Estimates, from a fitted model

For each compound: ML-estimated effective mass of electrons [m₀]; ML-estimated band gap [electronvolts]; ML-estimated Debye temperature [K]; ML-estimated linear thermal expansion coefficient [10⁻⁶/K]; ML-estimated bulk modulus K [GPa]
HfO1.99S0.01 | 1.42 5.69 480 6.0 198
Na3NdSb2 | 0.370 0.75 240 23 33.5
potassium metathiosilicate | 0.98 3.75 230 28 19.8
Sr3Gd(BO3)3 | 17.4 6.03 430 11 95
Eu0.02TePb0.98 | 0.057 0.35 170 20 41.0
Na5Sm3S8O31 | 2.69 7.00 390 17 53
CoSb2.99Te0.01 | 0.52 0.26 310 10 95
Al11C6N3 | 0.414 1.91 820 7.0 179
Cs6FeS4 | 1.19 1.98 130 28 17.8
ScBZn3O6 | 0.428 3.94 500 6.4 150
KGa5S8 [Fd-3m, no. 227] | 0.399 3.11 270 13 36.4
Zn0.92Cd0.08Se | 0.140 2.55 270 7.9 63